README: all listed values are machine-learned estimates of what the stated method would give and should not be cited as calculations or measurements. Some random noise has been added.

Property: binding energy (positive if they attract) (between neutral defects); system: interstitial B adjacent to a Sc-for-Ge substitution in quartz-type germanium(IV) oxide; ML-predicted DFT-HSE06 value: 6.19 eV.
For Co on Ti's site next to interstitial Ag in anatase TiO2 (I41/amd), the complex binding energy (> 0 is attractive) for neutral defects expected from ML-predicted DFT-HSE06 is 3.2 eV.
Checked the ML-predicted DFT-HSE06 pairing energy for neutral pair from neutral constituents (energy released on pairing) for interstitial C next to interstitial Mn in zinc-blende AlAs (F-43m) and got 3.2 eV.
In the case of nickel at an interstitial site adjacent to a carbon substitutional on oxygen in monoclinic ZrO$_2$, the pairing energy (isolated defects minus complex) for neutral defects from ML-predicted DFT-HSE06 is 4.39 eV.
